Estimates for ideal, clean interfaces

P6_3/mmc Ti3Al(0001)/Cmcm InVO4(010) junction | ML-r2SCAN+rVV10 (remark: this method failed a lab check: work of separation) | interface separation energy: 3.56 J m⁻²
Cmcm SrSn(010) on P63/mmc MgMoN2(0001) | ML-r2SCAN+rVV10 (remark: this method failed a lab check: work of separation) | interface separation energy: 1.73 J m⁻²
P6_3/mmc Ti(0001)/I4/mmm Rb2HgO2(001) junction | ML-r2SCAN+rVV10 (remark: this method failed a lab check: work of separation) | interface separation energy: 0.34 J m⁻²
Fm-3m NaF(100)/P2_1/c La2SiO5(100) junction | ML-r2SCAN+rVV10 | interface separation energy: 0.77 J m⁻²
P2_13 CoSi(111)/Fm-3m HfO2(111) junction | ML-r2SCAN+rVV10 (remark: this method failed a lab check: work of separation) | interface separation energy: 1.87 J m⁻²
Pm-3m SmRh(110) on R-3m NaInSe2(10-14) | ML-r2SCAN+rVV10 (remark: this method failed a lab check: work of separation) | interface separation energy: 1.45 J m⁻²
P-3m1 TiSe2(0001)/P6_3mc KSnAs(10-10) junction | ML-r2SCAN+rVV10 (remark: this method failed a lab check: work of separation) | interface separation energy: 0.61 J m⁻²
Fd-3m Bi2Ir2O7(111)/P2_1/m Ir4Si5(10-1) junction | ML-r2SCAN+rVV10 | interface separation energy: 2.4 J m⁻²